rhombohedral FeSiLa₂O₆ (R3̄) by ML-r²SCAN+U and HSE06 -> static relative permittivity 26.3